Learned estimates of DFT results for possibly hypothetical materials.

We ran ML-r2SCAN shifted to the HSE06 gap on LiFeO4 [P21/c] and found that its onset of direct absorption at 1 per μm is 2.57 eV.
We ran ML-r2SCAN+rVV10 shifted to the HSE06 gap on Rb6BaCl8 [Fm-3m] and found that its onset of direct absorption at 1 per μm is 6.47 eV.
When Cu2Si2O5 [P1] is calculated with ML-r2SCAN+U shifted to the HSE06 gap, the onset of direct absorption at 1 per μm is 3.55 eV.
We ran ML-r2SCAN shifted to the HSE06 gap on YLuAgSnHS4 [C2/m] and found that its onset of direct absorption at 1 per μm is 2.51 eV.
When NaSrBr3 [R-3] is calculated with ML-r2SCAN+rVV10 shifted to the HSE06 gap, the onset of direct absorption at 1 per μm is 5.79 eV.
We ran ML-r2SCAN+rVV10 shifted to the HSE06 gap on RbBa8Te5As2Br5 [Pc] and found that its onset of direct absorption at 1 per μm is 1.90 eV.
When ErBrCl2 [C2/m] is calculated with ML-r2SCAN+rVV10 shifted to the HSE06 gap, the onset of direct absorption at 1 per μm is 5.94 eV.
We ran ML-r2SCAN+rVV10 shifted to the HSE06 gap on Ge4(P2S6)3 [P21/c] and found that its onset of direct absorption at 1 per μm is 2.88 eV.
We ran ML-r2SCAN shifted to the HSE06 gap on TlSnF5 [Imm2] and found that its onset of direct absorption at 1 per μm is 5.45 eV.
We ran ML-r2SCAN shifted to the HSE06 gap on Cs2TiF6 [P-3m1] and found that its onset of direct absorption at 1 per μm is 7.31 eV.
We ran ML-r2SCAN+rVV10 shifted to the HSE06 gap on C24H28Ni2 [P-1] and found that its onset of direct absorption at 1 per μm is 2.65 eV.
We ran ML-r2SCAN+rVV10 shifted to the HSE06 gap on Ba2InScTe5 [Cmc21] and found that its onset of direct absorption at 1 per μm is 1.59 eV.
When PdGe4N2H6Br2 [P21/c] is calculated with ML-r2SCAN+rVV10 shifted to the HSE06 gap, the onset of direct absorption at 1 per μm is 2.57 eV.
When C8H12F2N6O4 [C2/c] is calculated with ML-r2SCAN+rVV10 shifted to the HSE06 gap, the onset of direct absorption at 1 per μm is 4.64 eV.
When Ba2Ta2O7 [Cmcm] is calculated with ML-r2SCAN shifted to the HSE06 gap, the onset of direct absorption at 1 per μm is 4.87 eV.
We ran ML-r2SCAN shifted to the HSE06 gap on CaMn2F6 [P1] and found that its onset of direct absorption at 1 per μm is 6.14 eV.
When Na2GdLiO4 [P2/m] is calculated with ML-r2SCAN shifted to the HSE06 gap, the onset of direct absorption at 1 per μm is 4.70 eV.
We ran ML-r2SCAN shifted to the HSE06 gap on Ti2Zn7Ga6P2O25 [Fdd2] and found that its onset of direct absorption at 1 per μm is 4.74 eV.
We ran ML-r2SCAN shifted to the HSE06 gap on Sr2GdAsO6 [Fm-3m] and found that its onset of direct absorption at 1 per μm is 6.04 eV.
When Cs3NbOS3 [R3m] is calculated with ML-r2SCAN+rVV10 shifted to the HSE06 gap, the onset of direct absorption at 1 per μm is 3.84 eV.
When B9H9N3O5 [P21] is calculated with ML-r2SCAN+rVV10 shifted to the HSE06 gap, the onset of direct absorption at 1 per μm is 6.16 eV.
We ran ML-r2SCAN+rVV10 shifted to the HSE06 gap on AgTl3Ce2S6 [C2/c] and found that its onset of direct absorption at 1 per μm is 1.56 eV.
We ran ML-r2SCAN+rVV10 shifted to the HSE06 gap on RaBi2O4 [R-3m] and found that its onset of direct absorption at 1 per μm is 3.57 eV.
When C5H9BCl3CuVO3 [Cc] is calculated with ML-r2SCAN+rVV10 shifted to the HSE06 gap, the onset of direct absorption at 1 per μm is 3.27 eV.
When Li2MnTeS2 [Imm2] is calculated with ML-r2SCAN shifted to the HSE06 gap, the onset of direct absorption at 1 per μm is 1.12 eV.
We ran ML-r2SCAN+U shifted to the HSE06 gap on LiFe2F7 [P21/c] and found that its onset of direct absorption at 1 per μm is 5.07 eV.
When Sr2Al2O5 [Pmna] is calculated with ML-r2SCAN shifted to the HSE06 gap, the onset of direct absorption at 1 per μm is 5.59 eV.
We ran ML-r2SCAN shifted to the HSE06 gap on CuIn2I8 [C2/m] and found that its onset of direct absorption at 1 per μm is 1.42 eV.
We ran ML-r2SCAN shifted to the HSE06 gap on Ba6CaZnPt2S12 [R-3c] and found that its onset of direct absorption at 1 per μm is 2.75 eV.
We ran ML-r2SCAN shifted to the HSE06 gap on CuNbF6 [R-3] and found that its onset of direct absorption at 1 per μm is 2.02 eV.
When HgV2O6 [Amm2] is calculated with ML-r2SCAN shifted to the HSE06 gap, the onset of direct absorption at 1 per μm is 3.54 eV.
When SrGaSiAuO4 [Pna21] is calculated with ML-r2SCAN+rVV10 shifted to the HSE06 gap, the onset of direct absorption at 1 per μm is 2.93 eV.